Learned estimates of DFT results for known or invented materials (not first-principles results).

| Compound | Space group | Theory | Plasma frequency [eV] |
|---|---|---|---|
| Nb25S48 | Cm, No. 8 | ML-DFT (r2SCAN) | 1.12 |
| TcNbSi | P-62m, No. 189 | ML-DFT (r2SCAN) | 2.76 |
| Ga3CoYGe | I4mm, No. 107 | ML-DFT (r2SCAN) | 3.50 |
| PtIr2RhLa6 | R3, No. 146 | ML-DFT (r2SCAN) | 2.39 |
| Hf2MnPd9 | P4/mmm | ML-DFT (r2SCAN) | 3.68 |
| Ga2InAl2Sr5 | P4/mmm, No. 123 | ML-DFT (r2SCAN) | 3.75 |
| In3CuSi2 | P1, No. 1 | ML-DFT (r2SCAN) | 4.39 |
| Sr3Ge2Ga9 | P4nc, No. 104 | ML-DFT (r2SCAN) | 4.38 |
| NbLu2C2 | P42/mnm, No. 136 | ML-DFT (r2SCAN) | 2.37 |
| Ge5NbRu6 | Immm, No. 71 | ML-DFT (r2SCAN) | 3.72 |
| InCu2RuZr4 | R-3m, No. 166 | ML-DFT (r2SCAN) | 3.00 |
| AlZn2Ba | Pmmn, No. 59 | ML-DFT (r2SCAN) | 3.73 |